Estimated by a model fitted to DFT

Ti<sub>5</sub>Si<sub>4</sub>(001) grown on BP(100) / ML-predicted r2SCAN+rVV10 (remark: this method failed a lab check: work of separation) / work of separation: 4.19 J/m²
Fm-3m BaTe(100) on P4/mmm K2PtCl4(001) / ML-predicted r2SCAN+rVV10 / work of separation: 0.18 J/m²
TaRu(110) grown on SrPd<sub>5</sub>(0001) / ML-predicted r2SCAN+rVV10 / work of separation: 4.94 J/m²
PdCoO<sub>2</sub>(01-15) grown on Al(111) / ML-predicted r2SCAN+rVV10 / work of separation: 3.95 J/m²
Fd-3m YIr2(100) on I-42d MgSiAs2(101) / ML-predicted r2SCAN+rVV10 (remark: this method failed a lab check: work of separation) / work of separation: 2.52 J/m²
Pd<sub>3</sub>Sn(100) grown on YMg(100) / ML-predicted r2SCAN+rVV10 / work of separation: 4.03 J/m²
Pt<sub>3</sub>Sn(111) on top of TaSi<sub>2</sub>(0001) / ML-predicted r2SCAN+rVV10 (remark: this method has passed no lab check, and failed one on pairs that react) / work of separation: 3.86 J/m²
LuNiSb(110) grown on GeS(100) / ML-predicted r2SCAN+rVV10 / work of separation: 1.15 J/m²
CoSn<sub>2</sub>(100) grown on TiIr<sub>3</sub>(111) / ML-predicted r2SCAN+rVV10 / work of separation: 2.72 J/m²
trigonal La<sub>2</sub>O<sub>3</sub>(0001) grown on NaTmS<sub>2</sub>(0001) / ML-predicted r2SCAN+rVV10 / work of separation: 0.62 J/m²
Ta<sub>2</sub>B(001) grown on Y<sub>2</sub>Si<sub>2</sub>O<sub>7</sub>(110) / ML-predicted r2SCAN+rVV10 (remark: this method failed a lab check: work of separation) / work of separation: 1.49 J/m²
I4/mcm Zr2Ni(101) on I4/mmm Gd2BiO2(103) / ML-predicted r2SCAN+rVV10 / work of separation: 2.46 J/m²
YNbO<sub>4</sub>(22-1) grown on YCuS<sub>2</sub>(100) / ML-predicted r2SCAN+rVV10 / work of separation: 1.11 J/m²
CaAgAs(10-10) grown on PbS(111) / ML-predicted r2SCAN+rVV10 / work of separation: 1.56 J/m²
Pt<sub>3</sub>Ge(101) grown on Zr<sub>2</sub>InN(0001) / ML-predicted r2SCAN+rVV10 / work of separation: 5.2 J/m²
Pm-3m VTc(111) on I4/mcm KInTe2(100) / ML-predicted r2SCAN+rVV10 (remark: this method failed a lab check: work of separation) / work of separation: 2.25 J/m²
P63/mmc WSe2(0001) on Pnma LaYO3(100) / ML-predicted r2SCAN+rVV10 / work of separation: 0.43 J/m²
SrZn<sub>2</sub>P<sub>2</sub>(0001) grown on CrGeTe<sub>3</sub>(0001) / ML-predicted r2SCAN+rVV10 / work of separation: 0.56 J/m²
CrB<sub>4</sub>(101) grown on BaO(100) / ML-predicted r2SCAN+rVV10 (remark: this method failed a lab check: work of separation) / work of separation: 0.92 J/m²
FePt(101) grown on BP(110) / ML-predicted r2SCAN+rVV10 (remark: this method failed a lab check: work of separation) / work of separation: 2.89 J/m²
CoGa<sub>3</sub>(111) grown on Ni<sub>3</sub>N(0001) / ML-predicted r2SCAN+rVV10 / work of separation: 3.41 J/m²
LaPb<sub>3</sub>(110) grown on HoRh(110) / ML-predicted r2SCAN+rVV10 / work of separation: 2.07 J/m²
Cmcm ZrSi2(021) on Im-3m Li(110) / ML-predicted r2SCAN+rVV10 / work of separation: 1.95 J/m²
CoSi(110) grown on PbS(110) / ML-predicted r2SCAN+rVV10 (remark: this method failed a lab check: work of separation) / work of separation: 1.36 J/m²
PdCu<sub>3</sub>(100) grown on LuIr<sub>2</sub>(100) / ML-predicted r2SCAN+rVV10 / work of separation: 4.01 J/m²
Na<sub>3</sub>P(0001) grown on CuPN<sub>2</sub>(100) / ML-predicted r2SCAN+rVV10 / work of separation: 2.28 J/m²
Cmcm InI(010) on Pnnm CaCl2(100) / ML-predicted r2SCAN+rVV10 / work of separation: 0.15 J/m²
NiTe<sub>2</sub>(0001) grown on SrZn<sub>2</sub>As<sub>2</sub>(0001) / ML-predicted r2SCAN+rVV10 (remark: this method failed a lab check: work of separation) / work of separation: 0.45 J/m²
Fd-3m C(111) on Fm-3m SrS(100) / ML-predicted r2SCAN+rVV10 / work of separation: 0.97 J/m²
Pnnm Zr2Se(110) on P63/mmc AuSn(10-11) / ML-predicted r2SCAN+rVV10 / work of separation: 2.68 J/m²
PtGe<sub>2</sub>(010) grown on SrHfO<sub>3</sub>(101) / ML-predicted r2SCAN+rVV10 (remark: this method failed a lab check: work of separation) / work of separation: 1.18 J/m²
monoclinic HfZrO<sub>4</sub>(001) [ferroelectric hafnia (100)] grown on TbN(100) / ML-predicted r2SCAN+rVV10 / work of separation: 1.82 J/m²